Surrogate-model predictions for known or invented materials (not simulated directly).

We ran ML-r2SCAN shifted to the HSE06 gap on HoSbBr₈ (P2₁/m, No. 11) and found that its birefringence in the long-wavelength limit is 0.130.

When Bi₂TeSeBr₂ (P3m1, No. 156) is calculated with ML-r2SCAN shifted to the HSE06 gap with spin–orbit coupling, the birefringence in the long-wavelength limit is 0.35.